{"compound": "melt-quenched amorphous 85.7ZnO·9.1Ga2O3·5.1Ta2O5", "method": "ML-r2SCAN", "remark": "a learned potential made the glass", "ε(0)": 13.8}
{"compound": "VCdCs3Se5", "space_group": "R-3", "method": "ML-r2SCAN", "valence-band hole effective mass [m_0]": 3.6}
{"compound": "Be4NaN3(021)", "space_group": "Cmcm", "method": "ML-r²SCAN+rVV10", "E_vac − E_VBM [eV]": 3.50}
{"compound": "RbLiTbNbO5", "space_group": "P4/nmm", "method": "ML-r2SCAN", "remark": "without LO-TO splitting", "ω_max(Γ) [cm-1]": 848}
{"compound": "K2PtBr4", "space_group": "P4/mmm", "system": "K migration by the vacancy mechanism, charge: 1, path: the easiest", "method": "ML-HSE06 on a learned potential's paths", "activation energy for migration [eV]": 0.49}
{"compound": "gallium selenide", "space_group": "P63/mmc", "system": "Ni_i center", "method": "an ML model of the study of a defect (r²SCAN+rVV10, against HSE06's band edges)", "remark": "further charges may be stable", "defect formation energy at mid-gap under the most favorable growth conditions [eV]": 1.29}
{"compound": "Mo(110) deposited on YTaO4(−111)", "method": "ML-r²SCAN+rVV10 with HSE06 band edges", "Ec − EF at the interface [eV]": 1.55}
{"compound": "two-layer Nb2Te3 slab", "method": "ML-r²SCAN+rVV10", "remark": "this method failed a lab check", "work of separation [J/m2]": 0.369}
{"compound": "Ag3SbSn8", "space_group": "P3m1", "method": "ML-r2SCAN", "B0 [GPa]": 53}
{"compound": "Bi4SeS5", "space_group": "C2/m", "method": "ML-r2SCAN", "formation energy from the elements [eV/atom]": -0.36}
{"compound": "V3FeO9", "space_group": "P21/m", "method": "ML-HSE06", "formation energy from the elements [eV/atom]": -2.21}
{"compound": "melt-quenched amorphous 46Ga2O3·38.7MgO·15.3Al2O3", "method": "an ML model of a learned potential", "density [g/cm³]": 3.74}